In place of calculations or measurements, all entries below give a machine-learned model's estimate of what the named method would yield. Some random noise has been added.

ML-predicted r2SCAN | Te substituting for Si where ScZn12 meets Si(111) (remark: an idealized interface) | minimum segregation energy (interface minus semiconductor interior, at the most favourable site) | -1.4 eV
ML-predicted r2SCAN predicts the segregation energy for the TiPt8/Si(110) heterointerface hosting one Te atom in place of a host Si atom (remark: an idealized interface) to be about -1.1 eV.
We consider a single Au interstitial placed at the Gd3Si5 (AlB2 type with ordered vacancies)-on-SiGe(110) interface (remark: an idealized interface), for which the ML-predicted r2SCAN segregation energy per dopant atom is -3.6 eV.
The entry for one Li atom in an interstitial position at the buried interface of YRh2-covered SiGe(001) (remark: an idealized interface) records the ML-predicted r2SCAN best-site segregation energy as -0.4 eV.
ML-predicted r2SCAN segregation energy (minimum dopant energy over interface sites minus its energy within the semiconductor) for the ScNi2Ga (relaxed from COD 1523490)/Si(001) interface with an extra Cr atom between lattice sites (remark: an idealized interface): about -1.5 eV.
Evaluating the interface segregation energy (referenced to the dopant inside the semiconductor, negative if the best interface site attracts it) for Ni at an interstitial site at the Si(110) face beneath a layer of Sr5Ge3 (remark: an idealized interface) with ML-predicted r2SCAN gives -1.13 eV.
The segregation energy (dopant energy at the best interface site minus that inside the semiconductor) obtained with ML-predicted r2SCAN for interstitial H placed at the amorphous Y0.6B0.4O1.5-on-Si(001) interface (remark: an idealized interface; a learned potential made the glass) is -0.7 eV.
Checked the ML-predicted r2SCAN minimum segregation energy (interface minus semiconductor interior, at the most favourable site) for the Al_Si substitutional defect at the interface that Si(111) forms with HfRh3 (remark: an idealized interface) and got -0.9 eV.
ML-predicted r2SCAN predicts the minimum segregation energy (interface minus semiconductor interior, at the most favourable site) for Bi substituting for Si at the buried interface of NbPt2-covered Si(111) (remark: an idealized interface) to be about -0.80 eV.
